Estimated by a model fitted to DFT

## ScPtSb(110) covered by PdS(110)
ML-estimated r2SCAN+rVV10 results
work of separation W<sub>sep</sub>: 1.5 J/m²